Compound & Method & Remark & Result \\
\hline
Se36As34Te23Ge7 glass & an ML model of a learned potential & - & density 4.61 g/cc \\
Nb3Ir on amorphous SiO2 & ML-r²SCAN & a learned potential made the glass; this method failed a lab check & Φ_m,eff 3.98 eV \\